Calculated results with some random noise added

monoclinic zirconium dioxide [P21/c], Ti_Zr–N_O by approximate DFT-HSE06 -> (-/2-) defect level above the top of the valence band 4.34 eV
β-Ga2O3 [C2/m], In on Ga's site next to Li on Ga's site by approximate DFT-HSE06 (remark: the host may rearrange around In_Ga–Li_Ga(+2); the host may rearrange around In_Ga–Li_Ga(+1)) -> (2+/+) defect level above the top of the valence band 0.61 eV
θ-aluminum oxide [C2/m], V_Al–N_O by approximate DFT-HSE06 (remark: N_O–v_Al(+2) can rearrange into a lower defect; N_O–v_Al can rearrange into a lower defect) -> (3+/2+) defect level above the top of the valence band 1.94 eV
low quartz (silica), Sn_Si–B_Si by approximate DFT-HSE06 (remark: the host may rearrange around B_Si–Sn_Si(-3); B_Si–Sn_Si(-3) may not be converged) -> (-/3-) defect level above the top of the valence band 6.87 eV
zircon-type hafnium silicate, V_O–La_Hf by approximate DFT-HSE06 -> (+/-) defect level above the top of the valence band 3.93 eV
ferroelectric orthorhombic hafnia, Si_Hf–Si_Hf by approximate DFT-HSE06 (remark: the host may rearrange around Si_Hf–Si_Hf(+2)) -> (2+/+) defect level above the top of the valence band 0.77 eV
aluminum nitride, Zn_Al–Ge_Al by approximate DFT-HSE06 -> (0/2-) defect level above the top of the valence band 5.25 eV
h-boron nitride, V_B–C_N by approximate DFT-HSE06 (remark: C_N–v_B(-3) may not be converged; C_N–v_B can rearrange into a lower defect) -> (2-/3-) defect level above the top of the valence band 5 eV
gallium nitride, V_N–As_N by approximate DFT-HSE06 -> (+/0) defect level above the top of the valence band 2.36 eV
carbon [Fd-3m], C_i–Si_C by approximate DFT-HSE06 -> (+/0) defect level above the top of the valence band 1.01 eV
bixbyite In2O3 [Ia-3], Mg on In's site next to N on O's site by approximate DFT-HSE06 (remark: the host may rearrange around Mg_In–N_O(+4)) -> (4+/2+) defect level above the top of the valence band 0.39 eV
rutile (titanium dioxide), F_O–Al_Ti by approximate DFT-HSE06 (remark: sensitive to the host's soft mode) -> (0/-) defect level above the top of the valence band 3.05 eV
4H-silicon carbide [P63mc], Sc_Si–N_C by approximate DFT-HSE06 (remark: at or just beyond a band edge in HSE06) -> (+/0) defect level above the top of the valence band 0.13 eV
HfZrO4 [Pc], C on O's site next to Y on Zr's site, an ordered alloy by approximate DFT-HSE06 (remark: the host may rearrange around C_O–Y_Zr(+3)) -> (3+/2+) defect level above the top of the valence band 3.06 eV